Output of a DFT surrogate for possibly hypothetical materials:

According to ML-DFT-r2SCAN, Sr8Zr3Nb4O24 in Cmmm, No. 65 has a K0 of 158 GPa.
According to ML-DFT-r2SCAN, Ca4Au3 in I-43d, No. 220 has a room-temperature resistivity of 47 μΩ·cm.
According to ML-r2SCAN+rVV10, Ru2InSb5 in Pmn21 has a shear modulus of 65 GPa.
According to ML-DFT-r2SCAN, Be in Pt at 550 K has a free energy of solute segregation to grain boundaries of -0.40 eV.